Estimated by a model fitted to DFT

surrogate r2SCAN+rVV10 gives Pm-3m ZrRh3(110) on F-43m AlAs(110) (remark: this method failed a lab check: work of separation) an interfacial work of separation of 3.37 J m⁻². surrogate r2SCAN+rVV10 gives a Co2B(101)/SiS2(110) stack (remark: this method failed a lab check: work of separation) an interfacial work of separation of 0.8 J m⁻². surrogate r2SCAN+rVV10 gives a LiGa(110)/MgCu2(111) stack an interfacial work of separation of 2.24 J m⁻². surrogate r2SCAN+rVV10 gives a PtSb(10-11)/Ir(100) stack an interfacial work of separation of 3.28 J m⁻². surrogate r2SCAN+rVV10 gives an AlInP2(112) [zincblende (110)]/SrSnO3(001) stack an interfacial work of separation of 1.75 J m⁻². surrogate r2SCAN+rVV10 predicts that a FeNi3(111)/BaAg5(0001) stack has an interfacial work of separation of 2.52 J m⁻². surrogate r2SCAN+rVV10 gives a Co2Si(101)/CaMg2Sb2(0001) stack (remark: this method failed a lab check: work of separation) an interfacial work of separation of 1.91 J m⁻². surrogate r2SCAN+rVV10 predicts that a ScNi2(111)/CaAgP(10-10) stack (remark: this method failed a lab check: work of separation) has an interfacial work of separation of 2.74 J m⁻². surrogate r2SCAN+rVV10 gives a ZrC(100)/Rb3AuO(100) stack (remark: this method failed a lab check: work of separation) an interfacial work of separation of 0.73 J m⁻². surrogate r2SCAN+rVV10 gives a TiAl3(101)/PdGa(100) stack an interfacial work of separation of 2.93 J m⁻². surrogate r2SCAN+rVV10 gives a Cr(100)/CaNb2O4(010) stack (remark: this method failed a lab check: work of separation) an interfacial work of separation of 0.54 J m⁻². surrogate r2SCAN+rVV10 predicts that Hf(0001) on Hf-ended SrHfO3(010) (orthorhombic perovskite structure) (remark: this method failed a lab check: a work of adhesion's change between two substrates) has an interfacial work of separation of 1.97 J m⁻². surrogate r2SCAN+rVV10 gives a TiSe2(0001)/YPt2(111) stack an interfacial work of separation of 1.85 J m⁻². surrogate r2SCAN+rVV10 predicts that a TiRe(100)/K(111) stack has an interfacial work of separation of 1.32 J m⁻². surrogate r2SCAN+rVV10 gives a TiRu(110)/Pd3S(001) stack an interfacial work of separation of 3.54 J m⁻². surrogate r2SCAN+rVV10 gives a Mg(10-11)/HfTe3(001) stack an interfacial work of separation of 0.92 J m⁻². surrogate r2SCAN+rVV10 predicts that a Pm(0001)/KPrS2(10-14) stack (remark: this method failed a lab check: work of separation) has an interfacial work of separation of 1.16 J m⁻². surrogate r2SCAN+rVV10 predicts that a LaPt2(110)/CoAl(110) stack has an interfacial work of separation of 3.25 J m⁻². surrogate r2SCAN+rVV10 predicts that a SrRuO3(100)/LaTaO4(100) stack (remark: this method failed a lab check: work of separation) has an interfacial work of separation of 1.92 J m⁻². surrogate r2SCAN+rVV10 predicts that Fm-3m ScSe(100) on Pmmn Ag3Sn(001) has an interfacial work of separation of 1.04 J m⁻². surrogate r2SCAN+rVV10 predicts that a Zr5Si3(10-10)/TaSe3(001) stack has an interfacial work of separation of 2.56 J m⁻². surrogate r2SCAN+rVV10 gives Pm-3m LuMg(111) on Fm-3m ScS(100) an interfacial work of separation of 1.22 J m⁻². surrogate r2SCAN+rVV10 predicts that a NbIr3(110)/SrCN2(01-12) stack (remark: this method failed a lab check: work of separation) has an interfacial work of separation of 1.9 J m⁻². surrogate r2SCAN+rVV10 predicts that a CaTi2O4(001)/Cr3C2(001) stack has an interfacial work of separation of 2.51 J m⁻².